Estimated by a model fitted to DFT

cubic LaZn (110)/tetragonal Tb2O2Te (103) by ML-estimated r2SCAN+rVV10 (remark: this method failed a lab check: work of separation) => ideal work of separation 1.43 J m⁻²
orthorhombic TiGe2 (111)/orthorhombic RuAs2 (010) by ML-estimated r2SCAN+rVV10 (remark: this method failed a lab check: work of separation) => ideal work of separation 1.67 J m⁻²
hexagonal Zn (10-10)/monoclinic LuNbO4 (110) by ML-estimated r2SCAN+rVV10 (remark: this method failed a lab check: work of separation) => ideal work of separation 0.78 J m⁻²
cubic AlSb (100)/cubic FeSi (100) by ML-estimated r2SCAN+rVV10 => ideal work of separation 2.23 J m⁻²
corundum-type In2O3 (11−20)–Na (110) interface by ML-estimated r2SCAN+rVV10 (remark: this method failed a lab check: a work of adhesion's change between two substrates) => ideal work of separation 1.49 J m⁻²
Ti(0001) on TaSi2(0001) (C40 structure) by ML-estimated r2SCAN+rVV10 (remark: this method has passed no lab check, and failed one on pairs that react) => ideal work of separation 4.7 J m⁻²
tetragonal Mo2N (100)/cubic Au (111) by ML-estimated r2SCAN+rVV10 => ideal work of separation 2.58 J m⁻²
NiSi (011)–Sr (001) interface by ML-estimated r2SCAN+rVV10 (remark: this method has passed no lab check, and failed one on pairs that react) => ideal work of separation 2.24 J m⁻²
Pm-3m LaPb3(110) on F-43m ScPdSb(110) by ML-estimated r2SCAN+rVV10 (remark: this method failed a lab check: work of separation) => ideal work of separation 1.53 J m⁻²
cubic CoAl (110)/orthorhombic Sb2Se3 (100) by ML-estimated r2SCAN+rVV10 (remark: this method failed a lab check: work of separation) => ideal work of separation 1.34 J m⁻²
hexagonal Zr (0001)/cubic ZrRh3 (100) by ML-estimated r2SCAN+rVV10 => ideal work of separation 5.73 J m⁻²
tetragonal Rb2HgO2 (001)/cubic ZnGa2O4 (100) by ML-estimated r2SCAN+rVV10 => ideal work of separation 0.93 J m⁻²
tetragonal Nb5Se4 (100)/cubic RbI (100) by ML-estimated r2SCAN+rVV10 (remark: this method failed a lab check: work of separation) => ideal work of separation 0.17 J m⁻²
cubic CoSi (100)/orthorhombic Ta5B6 (010) by ML-estimated r2SCAN+rVV10 => ideal work of separation 4.09 J m⁻²
trigonal Co2AlSi2 (11-20)/cubic TiRu (100) by ML-estimated r2SCAN+rVV10 => ideal work of separation 4.07 J m⁻²
cubic Na (100)/cubic LaCd (100) by ML-estimated r2SCAN+rVV10 => ideal work of separation 0.79 J m⁻²
WO3 (−101)–Re (0001) interface by ML-estimated r2SCAN+rVV10 (remark: this method failed a lab check: a work of adhesion's change between two substrates) => ideal work of separation 1.01 J m⁻²
cubic YRh2 (110)/hexagonal Os (10-10) by ML-estimated r2SCAN+rVV10 => ideal work of separation 4.6 J m⁻²
tetragonal V3B2 (201)/cubic CsAu (110) by ML-estimated r2SCAN+rVV10 (remark: this method failed a lab check: work of separation) => ideal work of separation 1.36 J m⁻²
NaTaO3 (001)–Ce (001) interface by ML-estimated r2SCAN+rVV10 (remark: this method failed a lab check: a work of adhesion's change between two substrates) => ideal work of separation 1.73 J m⁻²
Fm-3m Ag(110) on C2/m CuAl(001) by ML-estimated r2SCAN+rVV10 => ideal work of separation 2.11 J m⁻²
hexagonal Re (10-11)/cubic CdF2 (110) by ML-estimated r2SCAN+rVV10 (remark: this method failed a lab check: work of separation) => ideal work of separation 1.58 J m⁻²
R-3m PtCoO2(01-12) on Pm-3m LuPd(100) by ML-estimated r2SCAN+rVV10 => ideal work of separation 3.95 J m⁻²
hexagonal WC (10-11)/cubic TbHg (110) by ML-estimated r2SCAN+rVV10 => ideal work of separation 3.18 J m⁻²
P42/mnm SnO2(100) on F-43m ScAuSn(110) by ML-estimated r2SCAN+rVV10 => ideal work of separation 2.19 J m⁻²
orthorhombic TiSi (001)/orthorhombic Co2Si (001) by ML-estimated r2SCAN+rVV10 => ideal work of separation 3.42 J m⁻²
tetragonal PdS (110)/hexagonal BaAgP (10-10) by ML-estimated r2SCAN+rVV10 => ideal work of separation 1.51 J m⁻²
rhombohedral Ni3Se2 (11-20)/tetragonal FePd (101) by ML-estimated r2SCAN+rVV10 => ideal work of separation 2.99 J m⁻²
cubic PtAl (110)/hexagonal ZrNi3 (10-11) by ML-estimated r2SCAN+rVV10 => ideal work of separation 3.74 J m⁻²
P63/mmc Nb2GaC(0001) on R-3m Sb2Te2Se(0001) by ML-estimated r2SCAN+rVV10 (remark: this method failed a lab check: work of separation) => ideal work of separation 2.48 J m⁻²
cubic LaMg (110)/tetragonal BaCu2O2 (001) by ML-estimated r2SCAN+rVV10 (remark: this method failed a lab check: work of separation) => ideal work of separation 2.1 J m⁻²
cubic PtIn2 (110)/tetragonal Ta5Si3 (110) by ML-estimated r2SCAN+rVV10 => ideal work of separation 3.15 J m⁻²